Estimated by a model fitted to DFT

Compound & Symmetry & System & Method & Result \\
\hline
zinc-blende Si0.5Ge0.5 & - & Fe-Na pair (Fe_Ge–Na_i), compositionally ordered alloy & estimated HSE06 hybrid DFT & binding energy (positive if they attract) (Fe_Ge(0) + Na_i(+1) → Fe_Ge–Na_i(+1)) 0.29 eV \\
monoclinic hafnium dioxide & P2_1/c & Br-Cr pair (Br_O–Cr_i) & estimated HSE06 hybrid DFT & binding energy (positive if they attract) (Br_O(-1) + Cr_i(-2) → Br_O–Cr_i(-3)) 0.48 eV \\
diamond cubic elemental silicon & Fd-3m & Cu-Sb pair (Cu_Si–Sb_Si) & estimated HSE06 hybrid DFT & binding energy (positive if they attract) (Cu_Si(-2) + Sb_Si(+1) → Cu_Si–Sb_Si(-1)) 1.21 eV \\
2H-MoS2 & P63/mmc & Be on Mo's site next to Sn on Mo's site & ML-predicted HSE06 hybrid DFT & binding energy (positive if they attract) (Be_Mo(-2) + Sn_Mo(-1) → Be_Mo–Sn_Mo(-3)) -0.24 eV \\
BN & F-43m & Mg on B's site next to Se on N's site & ML-predicted HSE06 hybrid DFT & binding energy (positive if they attract) (Mg_B(0) + Se_N(+1) → Mg_B–Se_N(+1)) 0.81 eV \\
beta-gallia & C2/m & S-Sb pair (S_O–Sb_Ga) & ML-predicted HSE06 hybrid DFT & binding energy (positive if they attract) (Fermi level at mid-gap) -0.03 eV \\
zinc-blende CdTe & F-43m & Mg on Cd's site next to interstitial H & estimated HSE06 hybrid DFT & binding energy (positive if they attract) (between neutral defects) 0.17 eV \\
rutile germanium oxide & P4_2/mnm & Sn-H pair (Sn_Ge–H_i) & surrogate HSE06 hybrid DFT & binding energy (positive if they attract) (Sn_Ge(0) + H_i(+1) → Sn_Ge–H_i(+1)) 0.01 eV \\
zinc-blende ZnS & F-43m & Mn-P pair (Mn_Zn–P_Zn) & ML-HSE06 hybrid DFT & binding energy (positive if they attract) (Fermi level at the valence band's top) -0.21 eV \\
zinc-blende indium(III) phosphide & F-43m & Sn-Cl pair (Sn_In–Cl_i) & estimated HSE06 hybrid DFT & binding energy (positive if they attract) (between neutral defects) 1.05 eV \\
diamond-cubic germanium & Fd-3m & H-Pd pair (H_Ge–Pd_Ge) & ML-estimated HSE06 hybrid DFT & binding energy (positive if they attract) (Fermi level at mid-gap) 0.82 eV \\
zinc-blende aluminium arsenide & - & Ga-Mo pair (Ga_As–Mo_Al) & ML-estimated HSE06 hybrid DFT & binding energy (positive if they attract) (Fermi level at the conduction band's bottom) 0.37 eV \\
wurtzite AlN & P63mc & Fe on Al's site next to interstitial N & ML-HSE06 hybrid DFT & binding energy (positive if they attract) (Fermi level at mid-gap) 1.05 eV \\
bixbyite indium sesquioxide & Ia-3 & Ta-F pair (Ta_In–F_i) & ML-estimated HSE06 hybrid DFT & binding energy (positive if they attract) (between neutral defects) 2.61 eV \\
ordered Hf0.5Zr0.5O2 & Pc & Ti-Y pair (Ti_Zr–Y_Zr), compositionally ordered alloy & surrogate HSE06 hybrid DFT & binding energy (positive if they attract) (between neutral defects) 0.26 eV \\
zinc-blende GaP & F-43m & Si on P's site next to Y on Ga's site & ML-predicted HSE06 hybrid DFT & binding energy (positive if they attract) (Si_P(-1) + Y_Ga(0) + h⁺ → Si_P–Y_Ga(0)) 0.12 eV \\
zincite (zinc monoxide) & - & La replacing Zn neighboring B replacing Zn & ML-estimated HSE06 hybrid DFT & binding energy (positive if they attract) (B_Zn(+1) + La_Zn(+1) → B_Zn–La_Zn(+2)) -0.09 eV \\
ceria (CeO2) & Fm-3m & interstitial Ce next to interstitial N & ML-estimated HSE06 hybrid DFT & binding energy (positive if they attract) (Fermi level at mid-gap) 0.47 eV \\
zircon-type hafnium orthosilicate & - & Ta-Hf pair (Ta_Hf–Hf_i) & ML-predicted HSE06 hybrid DFT & binding energy (positive if they attract) (Ta_Hf(0) + Hf_i(+1) → Ta_Hf–Hf_i(+1)) 2.75 eV \\
alpha-quartz silicon dioxide & - & Br-vacancy pair (Br_O–V_O) & ML-predicted HSE06 hybrid DFT & binding energy (positive if they attract) (Br_O(0) + v_O(0) → Br_O–v_O(0)) 1.11 eV \\
cassiterite (stannic oxide) & - & Ag-Zn pair (Ag_Sn–Zn_Sn) & surrogate HSE06 hybrid DFT & binding energy (positive if they attract) (Ag_Sn(-1) + Zn_Sn(-1) → Ag_Sn–Zn_Sn(-2)) 0.72 eV \\
α-Al2O3 & R-3c & C on O's site next to interstitial Cu & surrogate HSE06 hybrid DFT & binding energy (positive if they attract) (C_O(0) + Cu_i(+1) → C_O–Cu_i(+1)) 1.6 eV \\
2H-WS2 & P63/mmc & Cd on W's site next to interstitial H & ML-estimated HSE06 hybrid DFT & binding energy (positive if they attract) (between neutral defects) 1.87 eV \\
β-Si3N4 & P63/m & Ga on Si's site next to Ti on Si's site & ML-predicted HSE06 hybrid DFT & binding energy (positive if they attract) (Ga_Si(-1) + Ti_Si(-1) → Ga_Si–Ti_Si(-2)) -0.65 eV \\